Machine-learning estimates, not calculations

ML-predicted r2SCAN+rVV10 run on Cmcm SnSe(010) on P-3m1 CaMg2As2(10-11) finished: work of separation = 0.6 J/m²
ML-predicted r2SCAN+rVV10 run on β-Zr₂N₂S(0001)/cubic SiC₂N₄(111) interface finished: work of separation = 1.4 J/m²
ML-predicted r2SCAN+rVV10 run on cubic CoGa(110)/orthorhombic LaYO₃(100) interface (remark: this method failed a lab check: work of separation) finished: work of separation = 1.1 J/m²
ML-predicted r2SCAN+rVV10 run on rhombohedral Ni₃Se₂(10-11)/cubic SrCl₂(111) interface (remark: this method failed a lab check: work of separation) finished: work of separation = 0.4 J/m²
ML-predicted r2SCAN+rVV10 run on cubic TiN(100)/tetragonal TaMoN(001) interface finished: work of separation = 3.7 J/m²
ML-predicted r2SCAN+rVV10 run on β-Ta₂N(11-2-1)/orthorhombic Cu₃Sn(100) interface finished: work of separation = 2.9 J/m²
ML-predicted r2SCAN+rVV10 run on cubic HoTl(110)/monoclinic InNbO₄(110) interface (remark: this method failed a lab check: work of separation) finished: work of separation = 2.7 J/m²
ML-predicted r2SCAN+rVV10 run on cubic Laves phase PrPt₂(110)/hexagonal Tc(0001) interface finished: work of separation = 3.6 J/m²
ML-predicted r2SCAN+rVV10 run on fcc Pt(110)/tetragonal Th₂N₂Te(101) interface (remark: this method failed a lab check: work of separation) finished: work of separation = 2.2 J/m²
ML-predicted r2SCAN+rVV10 run on P63/mmc Os(0001) on R-3m Ti5Al2C3(0001) finished: work of separation = 5.7 J/m²
ML-predicted r2SCAN+rVV10 run on α-W(110)/cubic Laves phase HfMo₂(111) interface finished: work of separation = 6.1 J/m²
ML-predicted r2SCAN+rVV10 run on α-W(110)/cubic TiRu(110) interface finished: work of separation = 6.5 J/m²
ML-predicted r2SCAN+rVV10 run on tetragonal CoPt(001)/hexagonal Mg(0001) interface finished: work of separation = 3.5 J/m²
ML-predicted r2SCAN+rVV10 run on Si-terminated X1 oxyorthosilicate-structured La₂SiO₅(010) covered by Sn(100) (remark: this method failed a lab check: a work of adhesion's change between two substrates) finished: work of separation = 0.5 J/m²
ML-predicted r2SCAN+rVV10 run on rhombohedral NiS(11-20)/cubic TiIr₃(110) interface finished: work of separation = 3 J/m²
ML-predicted r2SCAN+rVV10 run on cubic YPt₃(110)/orthorhombic SrNbO₃(100) interface finished: work of separation = 3.9 J/m²
ML-predicted r2SCAN+rVV10 run on β′-TaRu(110)/γ′-Cu₃Al(021) interface finished: work of separation = 4 J/m²
ML-predicted r2SCAN+rVV10 run on trigonal ZrTe₂(0001)/hexagonal Mg(10-10) interface finished: work of separation = 0.7 J/m²
ML-predicted r2SCAN+rVV10 run on hexagonal YB₂(10-11)/orthorhombic BaPd(010) interface finished: work of separation = 1.1 J/m²
ML-predicted r2SCAN+rVV10 run on Pm-3m PaIr3(100) on Fm-3m Pd(111) finished: work of separation = 4.5 J/m²
ML-predicted r2SCAN+rVV10 run on Fm-3m Co2MnSi(111) on I41md NbAs(101) finished: work of separation = 3.6 J/m²
ML-predicted r2SCAN+rVV10 run on tetragonal VNi₃(001)/monoclinic ZnAs₂(100) interface (remark: this method failed a lab check: work of separation) finished: work of separation = 2.1 J/m²
ML-predicted r2SCAN+rVV10 run on cubic YbHg(111)/α-Th(111) interface finished: work of separation = 1.9 J/m²
ML-predicted r2SCAN+rVV10 run on C2/m BaBiO3(111) on F-43m AlSb(110) finished: work of separation = 2.4 J/m²
ML-predicted r2SCAN+rVV10 run on cubic CoCr₂O₄(111)/α-CdP₂(110) interface finished: work of separation = 1 J/m²
ML-predicted r2SCAN+rVV10 run on cubic GaSb(111)A/cubic Mg₂Ge(111) interface finished: work of separation = 1 J/m²
ML-predicted r2SCAN+rVV10 run on monoclinic TaSb₂(001)/tetragonal Cu₂HgSiTe₄(110) interface (remark: this method failed a lab check: work of separation) finished: work of separation = 1.5 J/m²
ML-predicted r2SCAN+rVV10 run on orthorhombic IrGe(011)/hexagonal SrCuAs(11-20) interface (remark: this method failed a lab check: work of separation) finished: work of separation = 1.6 J/m²
ML-predicted r2SCAN+rVV10 run on cubic Laves phase YNi₂(100)/bcc Li(110) interface finished: work of separation = 1.8 J/m²
ML-predicted r2SCAN+rVV10 run on I4/mcm Mo5Si3(110) on C2/m HgCdO2(11-1) (remark: this method failed a lab check: work of separation) finished: work of separation = 2.8 J/m²
ML-predicted r2SCAN+rVV10 run on trigonal La₂O₃(0001)/cubic GaAs(110) interface finished: work of separation = 0.8 J/m²
ML-predicted r2SCAN+rVV10 run on ilmenite-structured MgTiO₃(0001) covered by Tl(0001) (remark: this method failed a lab check: a work of adhesion's change between two substrates) finished: work of separation = 0.7 J/m²